Machine-learning estimates, not calculations

Calculations on Ti₃InN(111) [Pm3̄m]/YPt₃(110) [Pm3̄m] with estimated r2SCAN+rVV10 yield an interfacial work of separation of 4.81 J m-2. Calculations on Imma Zn2SnO4(001) [spinel (100)] on P3m1 CuScS2(11-20) with estimated r2SCAN+rVV10 yield an interfacial work of separation of 1.49 J m-2. With estimated r2SCAN+rVV10, we obtain for Cu(110) [Fm3̄m]/Ni₃Se₂(011̄2) [R32] an interfacial work of separation of 1.95 J m-2. Calculations on SrZrO₃(001) [Pnma]/CaF₂(111) [Fm3̄m] with estimated r2SCAN+rVV10 yield an interfacial work of separation of 1.14 J m-2. Calculations on P63/mmc ZrNi3(10-10) on Fm-3m Co2FeSi(110) with estimated r2SCAN+rVV10 yield an interfacial work of separation of 4.44 J m-2. Calculations on Ag₂F(011̄1) [P3̄m1]/CdS(110) [F4̄3m] with estimated r2SCAN+rVV10 (remark: this method failed a lab check: work of separation) yield an interfacial work of separation of 0.86 J m-2. With estimated r2SCAN+rVV10, we obtain for Fe(110) on LiF(001) (rock salt structure) (remark: this method failed a lab check: a work of adhesion's change between two substrates) an interfacial work of separation of 0.41 J m-2. With estimated r2SCAN+rVV10, we obtain for CdS(0001)A [P6₃mc]/Ge(111) [Fd3̄m] an interfacial work of separation of 1.13 J m-2. With estimated r2SCAN+rVV10, we obtain for Mn₂Au(001) [I4/mmm]/ZnSnAs₂(110) [I4̄2d] (remark: this method failed a lab check: work of separation) an interfacial work of separation of 2.13 J m-2. With estimated r2SCAN+rVV10, we obtain for Pa(101) [I4/mmm]/Li(111) [Im3̄m] an interfacial work of separation of 2.18 J m-2. With estimated r2SCAN+rVV10, we obtain for Ibam Ti6Ge5(011) on Cmce Ga(001) an interfacial work of separation of 2.49 J m-2. With estimated r2SCAN+rVV10, we obtain for Co₂MnGa(100) [Fm3̄m]/W₂B(211) [I4/mcm] an interfacial work of separation of 5.21 J m-2. With estimated r2SCAN+rVV10, we obtain for TbZn(100) [Pm3̄m]/CaGeN₂(001) [I4̄2d] (remark: this method failed a lab check: work of separation) an interfacial work of separation of 2.81 J m-2. Calculations on AuSn(101̄0) [P6₃/mmc]/Ga(100) [Cmce] with estimated r2SCAN+rVV10 yield an interfacial work of separation of 1.13 J m-2. Calculations on PtS(100) [P4₂/mmc]/RbHoSe₂(0001) [R3̄m] with estimated r2SCAN+rVV10 yield an interfacial work of separation of 0.76 J m-2. With estimated r2SCAN+rVV10, we obtain for P63/mmc Ti(10-10) on C2/m NbTe2(20-1) an interfacial work of separation of 2.31 J m-2. Calculations on Pb(111) on Al-ended AlB2(0001) (aluminium diboride structure) with estimated r2SCAN+rVV10 (remark: this method has passed no lab check, and failed one on pairs that react) yield an interfacial work of separation of 1.03 J m-2. With estimated r2SCAN+rVV10, we obtain for FeAs₂(010) [Pnnm]/Si₂N₂O(110) [Cmc2₁] an interfacial work of separation of 1.06 J m-2. With estimated r2SCAN+rVV10, we obtain for I4/mcm Hf2Si(101) on I41/a CaZnF4(001) (remark: this method failed a lab check: work of separation) an interfacial work of separation of 1.65 J m-2. With estimated r2SCAN+rVV10, we obtain for MgSe(100) [Fm3̄m]/NaErS₂(101̄4) [R3̄m] an interfacial work of separation of 1 J m-2. With estimated r2SCAN+rVV10, we obtain for MnIr(112) [P4/mmm]/HfSe₂(0001) [P3̄m1] (remark: this method failed a lab check: work of separation) an interfacial work of separation of 1.12 J m-2. Calculations on V(111) [Im3̄m]/Sr₄P₂O(101) [I4/mmm] with estimated r2SCAN+rVV10 (remark: this method failed a lab check: work of separation) yield an interfacial work of separation of 1.83 J m-2. With estimated r2SCAN+rVV10, we obtain for YB₆(110) [Pm3̄m]/Cr₃C₂(101) [Pnma] an interfacial work of separation of 4.09 J m-2. Calculations on NiAl(110) [Pm3̄m]/RuSe₂(100) [Pa3̄] with estimated r2SCAN+rVV10 (remark: this method failed a lab check: work of separation) yield an interfacial work of separation of 1.63 J m-2. With estimated r2SCAN+rVV10, we obtain for Ta₂O₅(100) [C2/c]/SrSb₂O₆(101̄1) [P3̄1m] an interfacial work of separation of 1.31 J m-2. Calculations on Pt(110) [Fm3̄m]/RbLuSe₂(112̄0) [R3̄m] with estimated r2SCAN+rVV10 (remark: this method failed a lab check: work of separation) yield an interfacial work of separation of 1.73 J m-2. With estimated r2SCAN+rVV10, we obtain for Ni₃Sn₄(001) [C2/m]/LaCd(100) [Pm3̄m] an interfacial work of separation of 2.48 J m-2. With estimated r2SCAN+rVV10, we obtain for PtSb(101̄1) [P6₃/mmc]/Ba₂ZrO₄(001) [I4/mmm] (remark: this method failed a lab check: work of separation) an interfacial work of separation of 0.92 J m-2. Calculations on Nb₃B₂(100) [P4/mbm]/Mg(0001) [P6₃/mmc] with estimated r2SCAN+rVV10 yield an interfacial work of separation of 2.35 J m-2. Calculations on ScPt(110) [Pm3̄m]/ScSb(100) [Fm3̄m] with estimated r2SCAN+rVV10 yield an interfacial work of separation of 1.59 J m-2. Calculations on WB(001) [I4₁/amd]/Au(111) [Fm3̄m] with estimated r2SCAN+rVV10 yield an interfacial work of separation of 2.46 J m-2. With estimated r2SCAN+rVV10, we obtain for Cs₂S₃(110) [Cmc2₁]/Ag₂BaSnS₄(010) [I222] an interfacial work of separation of 0.37 J m-2.